A machine-learned model estimated all of the following values to approximate the stated functional; they are not calculations or measurements. Some random noise has been added.

For the pairing energy (isolated neutral defects minus neutral pair, positive if bound) for a pair of adjacent defects in single-layer WS2 comprising a single chromium adatom and one phosphorus atom in place of a host S atom, the ML-estimated DFT-HSE06 value is 2.7 eV.
In ML-estimated DFT-HSE06, the complex binding energy (sum of the two neutral formation energies minus that of the neutral pair) associated with the chromium adatom immediately neighbouring the tungsten-on-Mo substitution in single-layer MoSe2 is 1.4 eV.
The ML-estimated DFT-r2SCAN functional places the segregation energy per atom (most stable interface position minus a position inside the semiconductor) for interstitial carbon where NiSi2 meets SiGe (110) (remark: an idealized interface) at about -0.46 eV.
Our ML-estimated DFT-r2SCAN estimate of the segregation energy (final minus initial energy as the dopant leaves the semiconductor interior for the best interface site) for carbon at a site normally held by Ge at the interface of Ge (001) with an overlayer of W (bcc) (remark: an idealized interface) is about -2.11 eV.
Within the ML-estimated DFT-HSE06 approximation, the Eb (isolated defects minus complex) for neutral defects for Ni on Ge's site next to interstitial Ru in zinc-blende SiGe (F-43m, an ordered alloy) takes the value 1.8 eV.
The entry for the Sr–Zr complex (Sr_Si–Zr_Si) in zinc-blende Si0.5Ge0.5 (F-43m, an ordered alloy) records the ML-estimated DFT-HSE06 binding energy (positive if they attract) (between neutral defects) as 1.1 eV.
In ML-estimated DFT-r2SCAN, the segregation energy per dopant atom associated with an interstitial chlorine atom at an interface site in the V3Si/Ge (001) stack (remark: an idealized interface) is about -3.68 eV.
